At the ML-r2SCAN with HSE06's shift level, a-Hf-Y-O-N (cation ratio Hf:Y = 72:28, N/(N+O) = 0.09) (remark: a learned potential made the glass; this method failed a lab check) shows an estimated Tauc gap energy E_T of 4.35 eV.
According to ML-r2SCAN with HSE06's shift, a-Ge–Si–Te (23 at.% Ge, 11 at.% Si and 66 at.% Te) (remark: a learned potential made the glass; this method failed a lab check) has an estimated Tauc gap energy E_T of 0.65 eV.
At the ML-r2SCAN with HSE06's shift level, a-Ir–Sn–Te (45 at.% Ir, 14 at.% Sn and 41 at.% Te) (remark: a learned potential made the glass; this method failed a lab check) shows an estimated Tauc gap energy E_T of 1.81 eV.
According to ML-r2SCAN with HSE06's shift, a-Si-Zr-O-N (cation ratio Si:Zr = 92:8, N/(N+O) = 0.54) (remark: a learned potential made the glass; this method failed a lab check) has an estimated Tauc gap energy E_T of 3.87 eV.
According to ML-r2SCAN with HSE06's shift, a-La0.43Te0.28Ga0.21Ti0.08Ox (remark: a learned potential made the glass; this method failed a lab check) has an estimated Tauc gap energy E_T of 3.92 eV.
At the ML-r2SCAN with HSE06's shift level, a-Ta–Se (57 at.% Ta and 43 at.% Se) (remark: a learned potential made the glass; this method failed a lab check) shows an estimated Tauc gap energy E_T of 2.40 eV.
At the ML-r2SCAN with HSE06's shift level, a-Al0.63Ti0.23Ta0.1Hf0.04Ox (remark: a learned potential made the glass; this method failed a lab check) shows an estimated Tauc gap energy E_T of 4.37 eV.
At the ML-r2SCAN with HSE06's shift level, a-Si-B-Hf-O-N (cation ratio Si:B:Hf = 63:23:14, N/(N+O) = 0.58) (remark: a learned potential made the glass; this method failed a lab check) shows an estimated Tauc gap energy E_T of 4.10 eV.
According to ML-r2SCAN with HSE06's shift, amorphous Zn51Ga36Ba13 oxide (remark: a learned potential made the glass; this method failed a lab check) has an estimated Tauc gap energy E_T of 2.93 eV.
At the ML-r2SCAN with HSE06's shift level, a-Ge–Sb–Se–S (31 at.% Ge, 33 at.% Sb, 30 at.% Se and 6 at.% S) (remark: a learned potential made the glass; this method failed a lab check) shows an estimated Tauc gap energy E_T of 0.48 eV.
At the ML-r2SCAN with HSE06's shift level, a-AlBiTiOx (Al:Bi:Ti = 76:20:4) (remark: a learned potential made the glass; this method failed a lab check) shows an estimated Tauc gap energy E_T of 4.18 eV.
According to ML-r2SCAN with HSE06's shift, a-Lu0.71Pb0.29Ox (remark: a learned potential made the glass; this method failed a lab check) has an estimated Tauc gap energy E_T of 3.19 eV.
At the ML-r2SCAN with HSE06's shift level, a-Zr–Sb–Se (24 at.% Zr, 41 at.% Sb and 35 at.% Se) (remark: a learned potential made the glass; this method failed a lab check) shows an estimated Tauc gap energy E_T of 1.11 eV.
According to ML-r2SCAN with HSE06's shift, a-Y–Te (11 at.% Y and 89 at.% Te) (remark: a learned potential made the glass; this method failed a lab check) has an estimated Tauc gap energy E_T of 0.64 eV.
At the ML-r2SCAN with HSE06's shift level, amorphous Ti51Al34Lu15 oxide (remark: a learned potential made the glass; this method failed a lab check) shows an estimated Tauc gap energy E_T of 4.25 eV.
According to ML-r2SCAN with HSE06's shift, a-Si–Te–Se (31 at.% Si, 58 at.% Te and 11 at.% Se) (remark: a learned potential made the glass; this method failed a lab check) has an estimated Tauc gap energy E_T of 1.22 eV.
At the ML-r2SCAN with HSE06's shift level, a-Zr-Sc-Te-O-N (cation ratio Zr:Sc:Te = 57:25:18, N/(N+O) = 0.5) (remark: a learned potential made the glass; this method failed a lab check) shows an estimated Tauc gap energy E_T of 2.83 eV.
At the ML-r2SCAN with HSE06's shift level, a-B0.44Ga0.39Nb0.17Ox (remark: a learned potential made the glass; this method failed a lab check) shows an estimated Tauc gap energy E_T of 4.64 eV.
At the ML-r2SCAN with HSE06's shift level, a-Hf0.66Ti0.2Y0.14Ox (remark: a learned potential made the glass; this method failed a lab check) shows an estimated Tauc gap energy E_T of 4.38 eV.
At the ML-r2SCAN with HSE06's shift level, a-Al–Te–Se (36 at.% Al, 40 at.% Te and 24 at.% Se) (remark: a learned potential made the glass; this method failed a lab check) shows an estimated Tauc gap energy E_T of 1.66 eV.
According to ML-r2SCAN with HSE06's shift, a-Al–Ti–S (38 at.% Al, 13 at.% Ti and 49 at.% S) (remark: a learned potential made the glass; this method failed a lab check) has an estimated Tauc gap energy E_T of 2.48 eV.
According to ML-r2SCAN with HSE06's shift, amorphous La59B25Si16 oxide (remark: a learned potential made the glass; this method failed a lab check) has an estimated Tauc gap energy E_T of 5.82 eV.
According to ML-r2SCAN with HSE06's shift, a-C–Se (11 at.% C and 89 at.% Se) (remark: a learned potential made the glass; this method failed a lab check) has an estimated Tauc gap energy E_T of 1.57 eV.
According to ML-r2SCAN with HSE06's shift, amorphous Ga52In10Se38 (remark: a learned potential made the glass; this method failed a lab check) has an estimated Tauc gap energy E_T of 0.84 eV.